ML-r2SCAN predicts that In20Cu9Ag6Se16S24 (R3m) has a spin polarization P of the electric current of -31 %.
ML-r2SCAN predicts that AgIn3P2Te2 (P-4m2) has an estimated direct gap Eg^dir of 0.29 eV.
ML-r²SCAN shifted to the HSE06 gap gives NaSm2FeS5 (I4/mcm) a limiting efficiency of a 0.5-micrometre-thick solar cell based on the direct absorption spectrum of 23.3 %.
ML-r2SCAN gives a neutral V vacancy in VGa10 (Fd-3m) (V-rich) a change in net magnetisation of 0.01 μB.
ML-r2SCAN predicts that NiPt2Cu (P4/mmm) has a ρ0λ along the best axis of 7.4 ×10⁻¹⁶ Ω m².
ML-r²SCAN+rVV10 gives cubic MgPd(111) on a rhombohedral YOF(0001) substrate an interfacial dipole shift of 1.05 eV.
ML-r2SCAN gives Y2MnGa (P4/mmm) a magnetization of 0.410 T.
ML-r2SCAN gives Hf2Ir2AlBi (I-42d) a mean atomic volume of 20.2 Å^3/atom.
ML-r2SCAN predicts that YSc24Mn3Pt5 (P3m1) has a 700–1350 nm absorption cross section per volume of a sphere in water in the small-particle limit of 5.64 μm²/μm³.
ML-r2SCAN gives Zr9Sc3NiAg2Rh3 (P-3m1) a spin polarisation at the Fermi level of 3 %.
ML-r²SCAN+rVV10 predicts that Pnma TcP3(100) on F-43m GaP(110) has a shortest nearest-neighbor distance across the interface of 2.28 Å.
ML-r2SCAN predicts that Mg2Zr2ZnIn2Pd (P312) has a reflectance at 450 nm of 49.6 %.